K₂MnAs₂O₆ in P2₁; ML-r2SCAN+U; mh* 18 m₀
CePuO₄ in R3̄m; ML-r2SCAN+U; mh* 3 m₀
C₁₁H₁₂N₄S₂ in P1̄; ML-r2SCAN+rVV10; mh* 7 m₀
RbEuBr₃ in I4/mcm; ML-r2SCAN+rVV10; mh* 24 m₀
C₂₁H₁₄Br₂O in P2₁; ML-r2SCAN+rVV10; mh* 8 m₀
C₁₃H₁₆N₂S in P1̄; ML-DFT-r2SCAN; mh* 9 m₀
RuCrF₆ in R3̄; ML-DFT-r2SCAN; mh* 10 m₀
NaSrSI in R3̄m; ML-r2SCAN+rVV10; mh* 2.1 m₀